Within ML-r2SCAN+rVV10, amorphous Si58La42 oxynitride with 60% N (remark: a learned potential made the glass) is found to have a ρ of 4.7 g/cc.
Within ML-DFT-HSE06, the (001) N1 O1 Sr1 Tb1 surface (P21/c) (from the bulk band edges) (remark: 4f levels left out) is found to have an ionization potential of 3.3 eV.
cubic La2Hf2O7(110) on a cubic HfO2(111) substrate was studied in ML-r2SCAN+rVV10 with HSE06 band edges, where its VBO (La2Hf2O7 − HfO2) equals 0.0 eV.
Within ML-r2SCAN, from the Fermi surface, Co1 Er1 Ge1 (P-62m) is found to have a mean plasma energy ħω_p of 2.1 eV.
Within ML-DFT-r2SCAN, Sr2Y2(B2O5)(BO3)2 (C2/c) (remark: without LO-TO splitting) is found to have a maximum zone-center phonon frequency (no LO-TO splitting) of 1404 cm^-1.
melt-quenched amorphous tin germanium zinc oxide (Sn0.72Ge0.19Zn0.09O1.91) was studied in ML-r2SCAN+rVV10 (remark: a learned potential made the glass), where its modulus of elasticity equals 114 GPa.
Within ML-DFT-r2SCAN, B8 Ru4 Ta1 Zr3 (Pm) is found to have an elastic shear modulus of 153 GPa.
Fe1 Si6 Sr2 Ta2 W11 (P2/m) was studied in ML-DFT-r2SCAN, where its estimated band gap equals 0.0 eV.
Al1 Cd15 P1 S31 Zn16 (Cm) was studied in ML-HSEsol, where its estimated band gap equals 2.3 eV.
Au8 C1 Ca4 N3 (P63/mmc) was studied in ML-DFT-HSE06, where its estimated band gap equals 0.0 eV.
Within ML-DFT-r2SCAN, Bi1 C1 F4 Ga1 N2 (P21/m) (remark: without LO-TO splitting) is found to have a maximum zone-center phonon frequency (no LO-TO splitting) of 2157 cm^-1.
Within ML-r2SCAN with HSE06 band edges, an AuSn/InAs(110) Schottky contact (remark: this method failed a lab check) is found to have an Ec − EF at the interface of -0.3 eV.